Q: What does an ML model of the study of adsorption in HSE06 (starting from r2SCAN's structures) give for the orthorhombic Au6Y5Ca(010) surface (Cmmm, No. 65)?
A: The HSE06 adsorption energy of O is -1.8 eV.

Q: What does an ML model of the study of adsorption in HSE06 (starting from r2SCAN's structures) give for the (131) surface of CeCoC3 (Cmcm)?
A: The HSE06 adsorption energy of H is -0.6 eV.